Estimates for ideal, clean interfaces

## Yb(100)/Cu₂HgGeS₄(001)
surrogate r2SCAN+rVV10 results
remark: this method failed a lab check: work of separation
work of interfacial separation: 3.74 J m⁻²

## hexagonal CdS(0001)A/InSe(0001) (P-6m2)
surrogate r2SCAN+rVV10 results
work of interfacial separation: 0.28 J m⁻²

## TaN(10-10) (P-6m2)/YAlO₃(100)
surrogate r2SCAN+rVV10 results
remark: this method failed a lab check: work of separation
work of interfacial separation: 1.39 J m⁻²

## P-3m1 NiTe2(0001) on C2/m TaTe2(20-1)
surrogate r2SCAN+rVV10 results
work of interfacial separation: 0.42 J m⁻²